Values estimated by a neural network for materials that may not exist (not first-principles results).

Compound; Symmetry; Case; Method; Percentage of κ_lat carried by phonon coherences
Ga3S7; Pc; at 300 K; ML-r²SCAN+rVV10; 6